Surrogate-model predictions for real and hypothetical materials (not calculations):

With ML-r2SCAN+U, we obtain for a CaCeCu$_2$O$_4$(131) slab (C2/m, #12) an ionization energy of 4.61 eV.
With ML-r2SCAN+rVV10, we obtain for amorphous Si$_{0.48}$Al$_{0.29}$Ca$_{0.23}$O$_x$ (remark: a learned potential made the glass) a density of 2.66 g/cm³.
With ML-DFT (r2SCAN), we obtain for W3B (P2/m) a phonon-limited resistivity at 300 K of 29.8 μΩ cm.
Calculations on MgV$_2$CdGeS$_6$ (P$\bar{3}$m1, #164) with ML-GW (G0W0 from r2SCAN) yield an estimated band gap of 0.82 eV.
With ML-DFT (r2SCAN), we obtain for LaBe8Ru3 (Pmmn) a phonon-limited resistivity at 300 K of 40.4 μΩ cm.
With ML-r2SCAN+D3, we obtain for amorphous S$_{0.49}$As$_{0.43}$Si$_{0.08}$ (remark: a learned potential made the glass) an estimated gap without tail states of 2.00 eV.
With ML-r2SCAN with HSE06 band edges, we obtain for Ti$_5$Sn$_3$/F-terminated diamond(111) (remark: this method failed a lab check) an electron barrier of 0.50 eV.
Calculations on iodine in cobalt at 900 K with ML-DFT (r2SCAN) yield a free energy of segregation to grain boundaries of -1.24 eV.
With ML-DD-RSH-CAM, we obtain for hydrogen at an interstitial site in BaWO$_4$ (I4$_1$/a, #88) (remark: further charges may be stable) a transition level above valence band (0/-1) of 6.08 eV.
Calculations on amorphous silicon lanthanum oxynitride (Si$_{0.84}$La$_{0.16}$O$_{1.396}$N$_{0.349}$) with ML-DFT (r2SCAN) (remark: a learned potential made the glass) yield a formation energy of -2.61 eV/atom.
With ML-r2SCAN+rVV10, we obtain for the Rh(111)–SrF$_2$(111) interface (remark: this method failed a lab check) a work of separation of 0.58 J/m².
Calculations on CsNb$_2$F$_{12}$ (P$\bar{1}$, #2) with ML-r2SCAN+rVV10 and HSE06 yield an electronic permittivity of 2.20.
With ML-r2SCAN, quasi-harmonic to first order, we obtain for Ca$_2$LaYIn$_{20}$ (P4/mmm, #123) a mean linear thermal expansion at 300 K by r2SCAN of 20.3 10⁻⁶/K.
With ML-r2SCAN with HSE06 band edges, we obtain for Y$_5$Ge$_3$/AlN(10$\bar{1}$0) (remark: this method failed a lab check) an electron barrier of 2.30 eV.
Calculations on Tl2Sc3Hf2N4 (P-3m1) with ML-DFT (r2SCAN) yield an estimated band gap of 0.00 eV.
With ML-r2SCAN with HSE06 band edges, we obtain for barium-site lanthanum in mazorite (Ba$_3$(PO$_4$)$_2$) (remark: further charges may be stable) a transition level above valence band (+1/0) of 6.01 eV.
With an ML model of a dielectric-dependent hybrid+SOC, we obtain for the PbZrO$_3$/LaAl$_x$Lu$_{1-x}$O$_3$ (x = 0.75) heterojunction on a (001) PrScO$_3$ substrate (remark: this method failed a lab check) a hole barrier from the first layer into the second of 0.61 eV.
With ML-hybrid DFT (HSE06), we obtain for a GdHO(110) slab (Pnma, #62) (from the bulk band edges) an ionization energy of 5.63 eV.
Calculations on a Rb$_2$Li$_4$Mo$_3$Se$_{12}$(010) slab (P2$_1$2$_1$2$_1$, #19) (from the bulk band edges) with ML-r2SCAN+rVV10 yield an ionization energy of 5.39 eV.
With ML-DFT (r2SCAN), we obtain for Ca7CdZr12O32 (Cm) an estimated band gap of 4.23 eV.
With ML-r2SCAN+rVV10, we obtain for ScZr2Ti3NiS2 (I4122) a bulk modulus of 136 GPa.
With an ML model of a learned potential, we obtain for amorphous S$_{0.69}$Ge$_{0.31}$ a density of 2.34 g/cm³.
Calculations on germanium-site zirconium in ZnIn$_2$GeN$_4$ (I$\bar{4}$2m, #121) with an ML model of the study of a defect (r2SCAN, against HSE06's band edges) (remark: further charges may be stable) yield a defect's formation energy in mid-gap, under the growth that favours it of 0.61 eV.
Calculations on a CH$_8$N$_{10}$(001) slab (P$\bar{1}$, #2) with ML-r2SCAN+rVV10 yield an ionization energy of 6.25 eV.